Rough figures, taken from calculations and perturbed at random.

When Zn in Cu at 650 K is treated with approximate r²SCAN, the intergranular segregation free energy is about 0.04 eV.
In approximate r²SCAN, the intergranular segregation free energy associated with S in hcp Co at 700 K is -0.14 eV.
Q: What is the approximate r²SCAN intergranular segregation free energy for Os in Mo at 400 K? A: about -0.89 eV.
As for Ga in W at 800 K, the intergranular segregation free energy with approximate r²SCAN comes out at about -0.92 eV.
The approximate r²SCAN intergranular segregation free energy for chromium in copper at 800 K is about -0.1 eV.
The entry for K in Ag at 550 K records the approximate r²SCAN intergranular segregation free energy as -0.51 eV.
The approximate r²SCAN value of the intergranular segregation free energy for Ru-doped hcp-Co at 450 K is about -0.17 eV.
The intergranular segregation free energy obtained with approximate r²SCAN for Pd in Ni at 550 K is -0.5 eV.
Property: intergranular segregation free energy; system: strontium in aluminum at 500 K; approximate r²SCAN value: -1.8 eV.
